Surrogate-model predictions

According to estimated r2SCAN+rVV10, Rh(111) (Fm-3m) on a VP(10-10) (P6_3/mmc) substrate has a work per unit area to separate the interface into two free surfaces of 3.98 J m-2.

According to estimated r2SCAN+rVV10, Nb4O5(201) (P4_2/nmc) on a NiSb(0001) (P6_3/mmc) substrate has a work per unit area to separate the interface into two free surfaces of 2.35 J m-2.

According to estimated r2SCAN+rVV10, HfB12(100) (Fm-3m) on a LaMg3(100) (Fm-3m) substrate has a work per unit area to separate the interface into two free surfaces of 3.21 J m-2.

At the estimated r2SCAN+rVV10 level, NbRu(110) (P4/mmm) on a TiGe2(001) (Fddd) substrate shows a work per unit area to separate the interface into two free surfaces of 3.93 J m-2.

At the estimated r2SCAN+rVV10 level, Y5Si3(0001) (P6_3/mcm) on an Ir(100) (Fm-3m) substrate shows a work per unit area to separate the interface into two free surfaces of 5.06 J m-2.

According to estimated r2SCAN+rVV10, SnO(001) (P4/nmm) on a Pb2ZrTiO6(100) (I4mm) [perovskite (110)] substrate has a work per unit area to separate the interface into two free surfaces of 0.5 J m-2.

At the estimated r2SCAN+rVV10 level, Be(0001) on an OsB2(110) (ruthenium diboride type) substrate (remark: this method has passed no lab check, and failed one on pairs that react) shows a reversible work per unit area to separate the interface into two free surfaces of 3.9 J m-2.

According to estimated r2SCAN+rVV10, P63/mmc Be(10-10) on Pnma CaH2(011) (remark: this method failed a lab check: work of separation) has a work per unit area to separate the interface into two free surfaces of 1.51 J m-2.

At the estimated r2SCAN+rVV10 level, Pm-3m TmIn3(111) on I4/mmm Sr2ZnN2(110) (remark: this method failed a lab check: work of separation) shows a work per unit area to separate the interface into two free surfaces of 1.16 J m-2.

According to estimated r2SCAN+rVV10, VH2(110) (Fm-3m) on a BaAgSb(10-10) (P6_3/mmc) substrate (remark: this method failed a lab check: work of separation) has a work per unit area to separate the interface into two free surfaces of 0.93 J m-2.

According to estimated r2SCAN+rVV10, Pm-3m FeRh(110) on I41/amd Mo2N(001) has a work per unit area to separate the interface into two free surfaces of 3.62 J m-2.

According to estimated r2SCAN+rVV10, Cmcm HfGe2(010) on F-43m GaP(100) (remark: this method failed a lab check: work of separation) has a work per unit area to separate the interface into two free surfaces of 2.33 J m-2.